Task: estimate the ML model of a learned potential result for amorphous As62V21Ta10Nb7 oxide.
Answer: density 4.0 g/cm³

Q: What does an ML model of a learned potential give for amorphous As0.53Te0.3Ge0.12Se0.05?
A: The density is 5.0 g/cm³.